Rough figures, taken from calculations and perturbed at random

| crystal | system | functional | transition level above valence band (0/-1) [eV] |
|---|---|---|---|
| sapphire (alumina) | La–La complex (La_Al–La_Al) | approximate HSE06 | 8.1 |